Estimates, from a fitted model

ML-estimated Debye temperature [K]
SrZrNi2Sb2 274
Ta1.03Se1.6S0.4 201
Im-3 CeP12Rh4 512
Ir7Hf3 303
Tm3SnN 298
Ba2SeO 189
Mn2GeO5 499
Tb0.9Lu0.1 167